Neural-network predictions for materials that may not exist.

At the ML-r2SCAN meta-GGA level, amorphous La14.7Al8.3Ta7.2Si5.8O64 (remark: a learned potential made the glass) shows a per-atom formation energy of -3.36 eV per atom.
At the ML-r2SCAN+D3 level, amorphous silicon-sulfur (26 at.% Si and 74 at.% S) (remark: a learned potential made the glass) shows a per-atom formation energy of -0.51 eV per atom.
According to ML-r2SCAN meta-GGA, amorphous Si14.5Sr13.2Mg7.9Al5.8O58.7 (remark: a learned potential made the glass) has a per-atom formation energy of -3.11 eV per atom.
According to ML-r2SCAN+D3, amorphous silicon-antimony-selenium-sulfur (7 at.% Si, 8 at.% Sb, 45 at.% Se and 40 at.% S) (remark: a learned potential made the glass) has a per-atom formation energy of -0.07 eV per atom.
According to ML-r2SCAN+D3, amorphous germanium-antimony-tellurium-sulfur (14 at.% Ge, 4 at.% Sb, 70 at.% Te and 12 at.% S) (remark: a learned potential made the glass) has a per-atom formation energy of 0.02 eV per atom.
At the ML-r2SCAN meta-GGA level, amorphous Si25.4Sr9.7Mg2.2O62.7 (remark: a learned potential made the glass) shows a per-atom formation energy of -3.04 eV per atom.
At the ML-r2SCAN+D3 level, amorphous gallium-arsenic-selenium (10 at.% Ga, 11 at.% As and 79 at.% Se) (remark: a learned potential made the glass) shows a per-atom formation energy of -0.09 eV per atom.
At the ML-r2SCAN meta-GGA level, amorphous Si61Sr26Mg13 oxide (remark: a learned potential made the glass) shows a per-atom formation energy of -3.05 eV per atom.
According to ML-r2SCAN+D3, amorphous arsenic-antimony-tellurium-sulfur (14 at.% As, 18 at.% Sb, 29 at.% Te and 39 at.% S) (remark: a learned potential made the glass) has a per-atom formation energy of -0.05 eV per atom.
At the ML-r2SCAN meta-GGA level, amorphous Ti21.5Ge13.7O53.8N11 (remark: a learned potential made the glass) shows a per-atom formation energy of -2.27 eV per atom.
At the ML-r2SCAN meta-GGA level, amorphous Al55V39Si6 oxide (remark: a learned potential made the glass) shows a per-atom formation energy of -2.85 eV per atom.
According to ML-r2SCAN meta-GGA, amorphous SiO$_{2}$-Ta$_{2}$O$_{5}$ (molar ratio 94.7:5.3) (remark: a learned potential made the glass) has a per-atom formation energy of -2.92 eV per atom.